Machine-learning estimates, not calculations

- 2H-molybdenum(IV) sulfide (space group P6$_3$/mmc), Ca$_{\mathrm{Mo}}$–V$_{\mathrm{Mo}}$: ML-DFT-HSE06 (remark: shallow levels aren't counted) trap level E$_t$ − E$_v$ (2−/3−) 1.36 eV
- monoclinic hafnium dioxide, Ta$_{\mathrm{Hf}}$–Li$_{\mathrm{i}}$: ML-estimated DFT-HSE06 (remark: shallow levels aren't counted) trap level E$_t$ − E$_v$ (0/−) 5.58 eV
- hexagonal boron nitride, Mg$_{\mathrm{B}}$–Cl$_{\mathrm{i}}$: ML-predicted DFT-HSE06 (remark: shallow levels aren't counted) trap level E$_t$ − E$_v$ (0/2−) 4.48 eV
- α-aluminium oxide, Be$_{\mathrm{Al}}$–N$_{\mathrm{O}}$: ML-DFT-HSE06 (remark: shallow levels aren't counted) trap level E$_t$ − E$_v$ (2+/+) 1.98 eV
- 4H-SiC (space group P63mc), N on C's site next to Te on C's site: ML-DFT-HSE06 (remark: shallow levels aren't counted) trap level E$_t$ − E$_v$ (3+/+) 1.85 eV
- alpha-quartz SiO2 (space group P3221), vacancy of O next to interstitial Cu: ML-DFT-HSE06 (remark: shallow levels aren't counted) trap level E$_t$ − E$_v$ (4+/3+) 0.42 eV
- β-gallia, V$_{\mathrm{O}}$–Ni$_{\mathrm{i}}$: ML-DFT-HSE06 (remark: shallow levels aren't counted) trap level E$_t$ − E$_v$ (+/0) 3.33 eV
- quartz-type germanium oxide, Mg$_{\mathrm{Ge}}$–Si$_{\mathrm{Ge}}$: surrogate DFT-HSE06 (remark: shallow levels aren't counted) trap level E$_t$ − E$_v$ (−/2−) 3.02 eV
- tetragonal SrTiO3 (space group I4/mcm), Ta on Sr's site next to interstitial Cr: ML-DFT-HSE06 (remark: shallow levels aren't counted) trap level E$_t$ − E$_v$ (3+/2+) 2.93 eV
- cubic carbon (space group Fd$\bar{3}$m), Cr$_{\mathrm{C}}$–Cu$_{\mathrm{i}}$: ML-DFT-HSE06 (remark: shallow levels aren't counted) trap level E$_t$ − E$_v$ (0/−) 4.2 eV
- rock-salt magnesia, F$_{\mathrm{O}}$–Cl$_{\mathrm{i}}$: estimated DFT-HSE06 (remark: shallow levels aren't counted) trap level E$_t$ − E$_v$ (+/0) 3.3 eV
- diamond cubic silicon (space group Fd$\bar{3}$m), Cu$_{\mathrm{i}}$–N$_{\mathrm{i}}$: ML-predicted DFT-HSE06 (remark: shallow levels aren't counted) trap level E$_t$ − E$_v$ (+/0) 0.14 eV